Surrogate-model predictions

When cubic LiZn(100) deposited on orthorhombic SrSn(001) is calculated with estimated r2SCAN+rVV10, the work of separation is 1.17 J/m².
When Fm-3m Co2MnGa(100) on P4/nmm PrOCl(001) is calculated with estimated r2SCAN+rVV10 (remark: this method failed a lab check: work of separation), the work of separation is 0.93 J/m².